Estimates, from a fitted model

For each compound: ML-estimated formation enthalpy [eV/atom]; ML-estimated melting point [kelvins]; ML-estimated highest phonon frequency [cm⁻¹]; ML-estimated atomic volume [Å³]
K₂₃Zr₆, 0.15 487 170 62
WMgSe₄, -0.66 1131 320 23
PbSeCl₂O, -1.0 666 720 24
PrNbS4 (space group C2/c), -1.6 1561 420 22
TiP₂NCl₁₂, -1.0 308 890 27
NbCs₃Br₃Cl₅, -1.9 784 330 34
Ti₂Er₃Cs₃Br₁₅, -2.0 971 240 34
InYS₃, -1.5 1389 350 24
AlGe₂IO₈, -1.8 1122 970 14.1
AgYF₄, -3.3 1163 430 13.9
YbEu, -0.08 1069 100 44
FeLi₃F₆, -2.9 952 650 10.2
Sm6Sb2H2O7, -2.8 1780 1100 17.2
PtK₂F₄, -2.3 889 520 17.7
Pd₁₆O₇, -0.31 1345 490 12.9
Rh₁₈HgCe₃Sr, -0.33 1729 260 16.8
NiB₂, -0.15 1679 860 7.7
IrSe, -0.17 1579 210 16.8
K3ErPb2S7, -1.1 1106 370 28
TmFO (space group R3̄m, no. 166), -4.2 2357 530 12.6
CsI4, -0.75 588 160 47
ScBr₃, -2.0 1009 280 30
O₃RhYb, -2.3 1984 620 11.1
NiW3, 0.04 2386 270 14.5